Read every value below as a machine-learned estimate of what the stated method would give, not as a calculation or measurement. Some random noise has been added.

Next is the P4V cluster in Si-I (remark: all defects neutral), where surrogate hybrid DFT (HSE06) puts the overall binding energy at 7.2 eV.
[surrogate r²SCAN+rVV10] The work of separation (relaxed separated slabs minus the joined interface, per unit area, with the impurity on its preferred side) for β-gallia-structured Ga₂O₃(010) covered first with aluminum impurities at 8.0e14 cm⁻² and then with Au(001) (remark: this method failed a lab check: a work of adhesion's change between two substrates) is about 2.92 J m⁻².
For the relaxed interfacial work of separation for Ag(111) in contact with Ta-terminated tungsten carbide-structured TaN(10-11) across an interface containing 8.9e14 atoms/cm² of boron (remark: not checked against measurements), the surrogate DFT (r2SCAN) value is 1.8 J m⁻².
For the segregation energy for beryllium substituting for Si at the buried interface of Sr (fcc)-covered Si(100) (remark: an idealized interface), the surrogate DFT (r2SCAN) value is -1.2 eV.
The binding energy (positive if they attract) (between neutral defects) for a Zn–N defect pair (Zn_i–N_O) in antiferrodistortive STO, according to surrogate hybrid DFT (HSE06), is about 3.1 eV.
The surrogate DFT (r2SCAN) prediction for the dopant segregation energy (positive if the dopant prefers the semiconductor interior to every interface site) of an interstitial tantalum atom at the interface of Si(100) with an overlayer of CuTe (remark: an idealized interface) is about -0.4 eV.
Here the binding energy (positive if they attract) (between neutral defects) for the Al_Si–Mn_i pair in zinc-blende Si0.5Ge0.5 (ordered alloy) is given by surrogate hybrid DFT (HSE06) as 1.4 eV.
With the surrogate hybrid DFT (HSE06) functional, the pairing energy (neutral defects, energy released on pairing) for P on Se's site next to interstitial S in 2H-WSe2 (P63/mmc) works out to about 1.43 eV.
Checked the surrogate hybrid DFT (HSE06) association energy for neutral pair from neutral constituents (isolated defects minus complex) for a complex of Ta substituting for Si and Hf substituting for Ge (Ta_Si–Hf_Ge) in zinc-blende SiGe (an ordered alloy) and got 2.0 eV.
We report the surrogate hybrid DFT (HSE06) complex binding energy (energy released on pairing) for neutral pair from neutral constituents for Si on N's site next to interstitial Co in wurtzite GaN (P63mc) as 4.3 eV.
